ML estimates for possibly hypothetical materials (not calculations):

[ML-HSE06+SOC] Cd0.6875Mg0.3125S/InP on InP(001) (remark: this method failed a lab check): CBM of InP relative to Cd₀.₆₈₇₅Mg₀.₃₁₂₅S = -0.12 eV
[ML-r²SCAN] monoclinic NaHoV₄O₁₂ (P2₁/c, #14): effective mass of holes = 12.9 m_0
[ML-r²SCAN+rVV10 with HSE06 band edges] TiO₂ (110) [P4₂/mnm] on cubic BaSnO₃ (100), coincidence cell 2: VBM of TiO₂ relative to BaSnO₃ = 0.17 eV
[ML-r²SCAN, from the Fermi surface] Ta13Pd3Ge6 (P3121): average unscreened plasma frequency = 1.84 eV
[ML-r²SCAN] amorphous Si60Al26Ca14 oxynitride with 59% N (remark: a learned potential made the glass): ε(0) = 9.1
[ML-r²SCAN] tetragonal TiAlCrBi₆ (P4₂nm, #102) (remark: without LO-TO splitting): highest Γ-point phonon frequency = 245 cm⁻¹
[an ML model of a dielectric-dependent hybrid+SOC] SrGeO₃/KTaO₃ heterojunction grown on LaScO₃(001) (remark: this method failed a lab check): VBM of SrGeO₃ relative to KTaO₃ = 0.39 eV
[ML-r²SCAN+rVV10 with HSE06 band edges] zinc-blende AlSb (110) on palmierite-type Ba₃V₂O₈ (0001): VBM of AlSb relative to Ba₃V₂O₈ = 1.36 eV
[ML-r²SCAN] Ni2FeGa (Fm-3m) (remark: without LO-TO splitting): highest Γ-point phonon frequency = 251 cm⁻¹
[ML-HSE06] orthorhombic Ba₂BiInS₅ (Cmc2₁, #36), lead substituting for bismuth (Pb_Bi) (remark: further charges may be stable): acceptor ionization energy (0/-) = 0.56 eV
[ML-r²SCAN] monoclinic HfSi₂O₆ (C2/c, #15), neutral missing oxygen atom (V_O), in the oxygen-rich limit: ΔEf = 5.83 eV
[ML-r²SCAN] a-SiO₂/a-HfO₂ interface with Y–U oxide interlayer (cation ratio 75:25) (remark: a learned potential made the glass; this method failed a lab check; the HfO2 is largely crystalline): gate threshold voltage shift = -0.282 V
[ML-r²SCAN] SrCa2LaBr4 (R-3m): plasma frequency = 2.20 eV
[ML-r²SCAN+rVV10 with HSE06 band edges] In (101) deposited on V₂O₅ (001): Schottky barrier height for electrons = 0.47 eV
[ML-r²SCAN+rVV10 with HSE06 band edges] cubic RuSi (100) on cubic NaCl (100), coincidence cell 2: VBM of RuSi relative to NaCl = 3.66 eV
[ML-r²SCAN+rVV10 with HSE06 band edges] enargite-type Cu₃PSe₄ (010) on tetragonal AgAlS₂ (101): VBM of Cu₃PSe₄ relative to AgAlS₂ = 1.08 eV
[ML-r²SCAN] orthorhombic Sr₄Mg₃Si₂ (010) (Cmmm, #65): surface energy γ = 0.50 J/m2
[ML-r²SCAN+rVV10] amorphous (ZnO)₀.₉₀₇(Nb₂O₅)₀.₀₃₁(PbO)₀.₀₆₂ (remark: a learned potential made the glass): density (d) = 5.83 g/cm3
[ML-r²SCAN+rVV10 with HSE06 band edges] monolayer PtTe2 on Ru(10-10) (remark: this method failed a lab check): Schottky barrier height for electrons = 1.10 eV
[ML-r²SCAN] ThTiGe3 (P63/mmc), (10-10) surface: surface energy γ = 1.25 J/m2
[ML-HSE06] rhombohedral TlNdS₂ (R-3m, #166), antisite sulfur on the thallium sublattice (S_Tl) (remark: further charges may be stable; 4f levels left out): acceptor ionization energy (0/-) = 0.02 eV
[an ML model of the study of adsorption in HSE06+D4 (starting from r²SCAN+rVV10's structures)] Co2Si5 (P-3m1), (10-10) surface: S adsorption energy (HSE06+D4) = -1.01 eV
[ML-r²SCAN+rVV10] monoclinic Hg(IO₃)₂ (100) (P2₁/c, #14): surface energy γ = 0.52 J/m2
[ML-HSE06] triclinic C₁₆H₂₄Br₂O₈ (P-1, #2): estimated VBM–CBM gap = 4.63 eV